Surrogate-model predictions

Crystal & Case & Theory & Remark & +1/0 level, VBM-referenced [eV] \\
\hline
zinc-blende GaAs & P on the Ga sublattice directly beside an interstitial Fe atom & ML-HSE06 & shallow levels aren't counted & 0.73 \\